In place of calculations or measurements, all entries below give a machine-learned model's estimate of what the named method would yield. Some random noise has been added.

For the relaxed interfacial work of separation for Hf(0001) bonded to HfO2(111) (baddeleyite structure) with H at 5.5 atoms per nm² in between (remark: this method failed a lab check: a work of adhesion's change between two substrates), the ML-r2SCAN+rVV10 value is about 1.83 J/m2.
We report the ML-HSE06 interstitial trapping energy for Si (Fd-3m) containing Cu at an interstitial site attached to a dopant-vacancy complex of composition Zn4V (remark: all defects neutral) as 1.91 eV.
Entry for the O interstitial located at the Si(001)/amorphous Hf0.6Mg0.4O1.6 boundary (remark: an idealized interface; a learned potential made the glass): ML-r2SCAN dopant segregation energy (best interface site relative to the semiconductor interior, negative if the interface is preferred) = -1.73 eV.
When a pair of adjacent defects in germanium comprising an extra Fe atom between lattice sites and vanadium at an interstitial site is treated with ML-HSE06, the neutral-state binding energy is about 1.63 eV.
ML-HSE06 neutral complex binding energy for the Zr-on-Si substitution with a single O interstitial as its nearest neighbour in SiGe (F-43m): 1.05 eV.
According to ML-r2SCAN, the relaxed work of adhesion for a film of V(110) on Zr-ended Zr2SnC(0001) (211 MAX structure) with 5.1 atoms of F per square nanometre at the interface (remark: not checked against measurements) equals about 1.9 J/m².
As for the Ni_Ge substitutional defect next to the Ta_Ge substitutional defect in SiGe (F-43m), the neutral-pair binding energy with ML-HSE06 comes out at 1.5 eV.
The ML-HSE06 functional places the neutral-pair binding energy for a single Mo vacancy in the first coordination shell of one N atom in place of a host S atom in bulk 2H-MoS2 at 0.7 eV.
For a system consisting of a pair of adjacent defects in Si2N2O comprising substitutional Na on the N site and a vacant N site, the ML-HSE06 neutral-state binding energy is about 0.5 eV.
Evaluating the segregation energy per dopant atom for the VNi3/Si(110) interface with an interstitial O atom (remark: an idealized interface) with ML-r2SCAN gives -0.9 eV.
The ML-HSE06 prediction for the binding energy of the added interstitial of one Au atom in an interstitial position trapped by a dopant-vacancy complex of composition N2V in Ge (remark: all defects neutral) is 3.59 eV.
